{"compound": "rhombohedral Cs2O (0001) with a fcc Ni (100) overlayer", "method": "ML-r²SCAN+rVV10", "interface dipole [eV]": 3.2}
{"compound": "Pa-3 ZnSe2(100) on C2/m Al2O3(100)", "method": "ML-r²SCAN+rVV10", "interface dipole [eV]": -0.2}
{"compound": "monoclinic Ag2SiS3 (001) with a rhombohedral Ni3C (01-12) overlayer", "method": "ML-r²SCAN+rVV10", "interface dipole [eV]": -0.1}
{"compound": "rhombohedral KSmS2 (0001) with a cubic HfC (100) overlayer", "method": "ML-r²SCAN+rVV10", "interface dipole [eV]": 1.9}
{"compound": "orthorhombic Sc2S3 (001) with a cubic NbRuSb (110) overlayer", "method": "ML-r²SCAN+rVV10", "interface dipole [eV]": -0.1}
{"compound": "P63/mmc BN(0001) on I4/mmm Tb2O2Te(102)", "method": "ML-r²SCAN+rVV10", "interface dipole [eV]": -0.3}
{"compound": "trigonal BaMg2Bi2 (0001) with an orthorhombic Sr2PdO3 (001) overlayer", "method": "ML-r²SCAN+rVV10", "interface dipole [eV]": -1.6}
{"compound": "P-3m1 Pr2O2S(01-11) on R-3m RbNdSe2(0001)", "method": "ML-r²SCAN+rVV10", "interface dipole [eV]": 0.5}
{"compound": "zinc-blende AlSb (110) with a tetragonal Bi2O2Se (112) overlayer", "method": "ML-r²SCAN+rVV10", "interface dipole [eV]": -0.7}
{"compound": "I4/mmm Ca2ZnN2(110) on P41212 TeO2(101)", "method": "ML-r²SCAN+rVV10", "interface dipole [eV]": -1.4}
{"compound": "I4/mmm K2HgO2(101) on P-3m1 BaMg2P2(10-11)", "method": "ML-r²SCAN+rVV10", "interface dipole [eV]": -2.5}
{"compound": "Fm-3m CeO2(111) on F-43m CdSe(110)", "method": "ML-r²SCAN+rVV10", "interface dipole [eV]": -0.8}
{"compound": "Pmc21 AlGaN2(100) [wurtzite (11-20)] on P-4m2 Si3Ge(110) [diamond structure (100)]", "method": "ML-r²SCAN+rVV10", "interface dipole [eV]": -0.6}
{"compound": "tetragonal CaMoO4 (112) with a fcc Au (110) overlayer", "method": "ML-r²SCAN+rVV10", "interface dipole [eV]": 0.2}
{"compound": "monoclinic As2Se3 (010) with a tetragonal CoPt (101) overlayer", "method": "ML-r²SCAN+rVV10", "interface dipole [eV]": 0.2}
{"compound": "rock-salt MgO (100) with a cubic K2O (111) overlayer", "method": "ML-r²SCAN+rVV10", "interface dipole [eV]": -0.5}
{"compound": "tetragonal Ba2TiSi2O8 (100) with a grossite CaAl4O7 (100) overlayer", "method": "ML-r²SCAN+rVV10", "interface dipole [eV]": 0.4}
{"compound": "R3m ZrCl2(0001) on P4mm BaTiO3(100)", "method": "ML-r²SCAN+rVV10", "interface dipole [eV]": -0.5}
{"compound": "P42/mnm SnO2(100) on I-42m Cu2HgGeS4(110)", "method": "ML-r²SCAN+rVV10", "interface dipole [eV]": 0.7}
{"compound": "cubic CaS (100) with a zircon-type NbBO4 (110) overlayer", "method": "ML-r²SCAN+rVV10", "interface dipole [eV]": 0.7}
{"compound": "trigonal SrZn2As2 (10-11) with a cubic Pd3Sn (100) overlayer", "method": "ML-r²SCAN+rVV10", "interface dipole [eV]": 1.5}
{"compound": "orthorhombic GeS (100) with an apatite Ca5P3O12F (0001) overlayer", "method": "ML-r²SCAN+rVV10", "interface dipole [eV]": -0.6}
{"compound": "P63/mmc Ti(10-10) on F-43m ZnSe(110)", "method": "ML-r²SCAN+rVV10", "interface dipole [eV]": -0.4}
{"compound": "orthorhombic CaSO4 (010) with a cubic NaBr (110) overlayer", "method": "ML-r²SCAN+rVV10", "interface dipole [eV]": 0.0}
{"compound": "zinc-blende ZnTe (110) with a tetragonal MoSi2 (101) overlayer", "method": "ML-r²SCAN+rVV10", "interface dipole [eV]": 1.0}
{"compound": "orthorhombic AlInN2 (010) [wurtzite (10-10)] with a trigonal La2O3 (0001) overlayer", "method": "ML-r²SCAN+rVV10", "interface dipole [eV]": -0.9}
{"compound": "cubic SrF2 (111) with a rock-salt KI (100) overlayer", "method": "ML-r²SCAN+rVV10", "interface dipole [eV]": -0.1}
{"compound": "hexagonal Sr3GaN3 (0001) with a tetragonal TaMoN (001) overlayer", "method": "ML-r²SCAN+rVV10", "interface dipole [eV]": 0.7}
{"compound": "trirutile Bi2MgO6 (100) with a cubic AgSbF6 (100) overlayer", "method": "ML-r²SCAN+rVV10", "interface dipole [eV]": -0.6}
{"compound": "cubic Ge (100) with a cubic Fe4N (100) overlayer", "method": "ML-r²SCAN+rVV10", "interface dipole [eV]": -0.3}
{"compound": "cubic ZnS (110) with a trigonal TiS2 (0001) overlayer", "method": "ML-r²SCAN+rVV10", "interface dipole [eV]": 0.0}
{"compound": "P42/mnm MnF2(100) on P42/mnm SnO2(100)", "method": "ML-r²SCAN+rVV10", "interface dipole [eV]": -0.7}